Estimated by a model fitted to DFT

With ML-HSE06, we obtain for a pair made of the Ga self-interstitial and the Ga self-interstitial in wurtzite GaN a complex binding energy (Ga(i)^1+ + Ga(i)^1+ ⇌ (Ga(i)–Ga(i))^2+, positive if bound) of 0.58 eV.
Calculations on interstitial vanadium diffusion in 3C-SiC (+1 charge state) with ML-predicted r²SCAN yield a migration barrier of 2.79 eV.
With ML-estimated HSE06, we obtain for a pair made of substitutional Sc on the Hf site and a Ni interstitial in ferroelectric orthorhombic HfO2 a complex binding energy (Fermi level at the host's own trapped hole's level, positive if bound) of 0.73 eV.
With ML-HSE06, we obtain for a pair made of substitutional Ag on the Zr site and a F interstitial in baddeleyite (ZrO2) a complex binding energy (neutral defects, positive if bound) of 1.37 eV.
Calculations on a pair made of substitutional Ca on the Al site and the N self-interstitial in wurtzite AlN (space group P63mc, no. 186) with estimated HSE06 (remark: shallow levels aren't counted) yield an acceptor level (0/1−) above Ev of 2.76 eV.
With ML-predicted HSE06, we obtain for a pair made of substitutional F on the As site and substitutional S on the As site in ZB GaAs a complex binding energy (F(As)^2+ + S(As)^1+ ⇌ (F(As)–S(As))^3+, positive if bound) of -0.31 eV.
Calculations on Mo on Al's site next to Si on Al's site in θ-Al2O3 (space group C2/m) with surrogate HSE06 (remark: shallow levels aren't counted) yield a transition level (4+/3+) above Ev of 0.46 eV.
With ML-estimated HSE06, we obtain for a pair made of substitutional Sb on the Mg site and substitutional Ti on the Mg site in cubic MgO (space group Fm-3m, no. 225) a complex binding energy (Sb(Mg)^1- + Ti(Mg)^0 + e⁻ ⇌ (Sb(Mg)–Ti(Mg))^2-, positive if bound) of 0.58 eV.